Surrogate-model predictions

* monoclinic hafnium(IV) oxide, defect pair of B replacing Hf and interstitial H: ML-estimated hybrid DFT (HSE06) E<sub>bind</sub> for E<sub>F</sub> at midgap (positive means attraction) 1.39 eV
* alpha-gallium mononitride, defect pair of interstitial F and interstitial Na: estimated hybrid DFT (HSE06) E<sub>bind</sub> for E<sub>F</sub> at midgap (positive means attraction) 0.85 eV